Approximate values from a learned model for materials that may not exist

crystal	functional	remark	unrelaxed Wad [J/m2]
RePt on amorphous HfO2	ML-r2SCAN meta-GGA	a learned potential made the glass	1.94
CoTc deposited on a-Al2O3	ML-r2SCAN meta-GGA	a learned potential made the glass	1.93
W3La deposited on a-ZrO2	ML-r2SCAN meta-GGA	a learned potential made the glass	3.01
Fe3Au on amorphous HfO2	ML-r2SCAN meta-GGA	a learned potential made the glass	1.19
VW deposited on a-SiO2	ML-r2SCAN meta-GGA	a learned potential made the glass	2.29
NbZr on amorphous ZrO2 with 4.5 O/nm² between them	ML-r2SCAN meta-GGA	a learned potential made the glass	3.65
AlFe deposited on a-SiO2	ML-r2SCAN meta-GGA	a learned potential made the glass	0.70
crystalline Ti3HfC4 deposited on a-Al2O3	ML-r2SCAN meta-GGA	a learned potential made the glass	1.43